Surrogate-model predictions

Calculations on the Nb(Si)-S(O) associate in α-quartz SiO2 (P3_221, no. 154) with surrogate HSE06 (remark: shallow levels aren't counted) yield a (0/-) thermodynamic transition level above the valence band edge of 5.79 eV. Calculations on the Ge(In)-S(O) associate in cubic In2O3 with ML-predicted HSE06 (remark: shallow levels aren't counted) yield a (5+/3+) thermodynamic transition level above the valence band edge of 0.57 eV. Calculations on As on O's site next to S on O's site in alpha-quartz GeO2 (P3121) with ML-predicted HSE06 (remark: shallow levels aren't counted) yield a (0/-) thermodynamic transition level above the valence band edge of 3.63 eV. Calculations on the C(Ga)-Sr(Ga) associate in GaN with estimated HSE06 (remark: shallow levels aren't counted) yield a (2+/+) thermodynamic transition level above the valence band edge of 0.06 eV. Calculations on C on Ge's site next to Se on Ge's site in diamond-cubic Ge (Fd-3m) with ML-predicted HSE06 (remark: shallow levels aren't counted) yield a (+/0) thermodynamic transition level above the valence band edge of 0.5 eV. With ML-estimated HSE06, we obtain for the In(Si)-Cr(i) associate in sinoite (Si2N2O) (remark: shallow levels aren't counted) a (0/-) thermodynamic transition level above the valence band edge of 4.49 eV. Calculations on Sr on Al's site next to interstitial Na in θ-Al2O3 (C2/m) with surrogate HSE06 (remark: shallow levels aren't counted) yield a (2+/+) thermodynamic transition level above the valence band edge of 0.32 eV. With ML-estimated HSE06, we obtain for the Ti(Hf)-N(i) associate in ordered Hf0.5Zr0.5O2 (Pc, no. 7) (long-range-ordered alloy) (remark: shallow levels aren't counted) a (2+/+) thermodynamic transition level above the valence band edge of 1.96 eV.